Estimates for ideal, clean interfaces

Formula & Theory & Remark & Interface separation energy [J m⁻²] \\
\hline
cubic SrPd2(111) on a tetragonal CdAs2(100) substrate & surrogate r²SCAN+rVV10 & this method failed a lab check: work of separation & 1.9 \\
P63/mmc C(0001) on Fm-3m Cs2ZrCl6(111) & surrogate r²SCAN+rVV10 & this method failed a lab check: work of separation & 0.3 \\